Estimates from a network trained on simulations for known or invented materials:

1. Al9Rh6V6WZr2 (#5): ML-DFT-r2SCAN plasma frequency 1.61 eV
2. B7Pd2Y3 (#10): ML-DFT-r2SCAN plasma frequency 3.24 eV
3. As3Hf2Rh (P4/mmm): ML-DFT-r2SCAN plasma frequency 4.69 eV
4. MoNbTa4 (#123): ML-DFT-r2SCAN plasma frequency 7.20 eV
5. Nb4Ta3Zn (#47): ML-DFT-r2SCAN plasma frequency 5.27 eV
6. Pr2BeCd2Sb4 (P1): ML-r2SCAN+rVV10 plasma frequency 1.48 eV
7. In6La5Mg (#71): ML-DFT-r2SCAN plasma frequency 2.69 eV
8. Au3Ba2PtSn4 (#115): ML-DFT-r2SCAN plasma frequency 4.61 eV
9. CoFe2MnNi15 (#65): ML-DFT-r2SCAN plasma frequency 5.79 eV
10. Ca4Ge6Nb5Zn6 (#26): ML-DFT-r2SCAN plasma frequency 1.87 eV
11. Cu5La14Ru7Sc (#189): ML-DFT-r2SCAN plasma frequency 1.95 eV
12. CuFe3IrNi2Sn7 (#82): ML-DFT-r2SCAN plasma frequency 2.71 eV
13. Ag4IrMn2Sn2 (#12): ML-DFT-r2SCAN plasma frequency 4.10 eV
14. AgPd4V (#123): ML-DFT-r2SCAN plasma frequency 4.30 eV
15. P2Rh4CuAs3 (Amm2): ML-DFT-r2SCAN plasma frequency 3.23 eV
16. AgY8 (#139): ML-DFT-r2SCAN plasma frequency 2.00 eV
17. Ga4Sc4Y5 (#87): ML-DFT-r2SCAN plasma frequency 1.59 eV
18. Mo2CoPt6 (Fmmm): ML-DFT-r2SCAN plasma frequency 4.39 eV
19. Al2CrNi4Sc (#123): ML-DFT-r2SCAN plasma frequency 2.91 eV
20. Ba3PtZn2 (Pnma): ML-DFT-r2SCAN plasma frequency 1.73 eV
21. HfAuGa (P-6m2): ML-DFT-r2SCAN plasma frequency 2.45 eV
22. CoPdSe4 (#217): ML-r2SCAN+rVV10 plasma frequency 3.01 eV
23. Ag2Pd8Ti (#12): ML-DFT-r2SCAN plasma frequency 3.24 eV
24. Ga5Li5Y2 (#141): ML-DFT-r2SCAN r2SCAN plasma frequency 3.46 eV